Predictions of a model fitted to DFT for possibly hypothetical materials (not first-principles results)

ML-r2SCAN+rVV10 with HSE06 band edges run on cubic GaP(110) covered by monoclinic YTaO₄(010) finished: barrier height for holes going from YTaO₄ to GaP = -3.62 eV
ML-r2SCAN+rVV10 run on fcc Co(100) on top of rhombohedral Te₄O₉(0001) (remark: this method failed a lab check) finished: work of separation W_sep = 1.34 J m⁻²
ML-r²SCAN run on RaMgCd₂HgAs₆ in No. 139 finished: conduction-band effective mass = 0.248 m_e
ML-r²SCAN run on CePt4In in F-43m finished: shear modulus μ = 55 GPa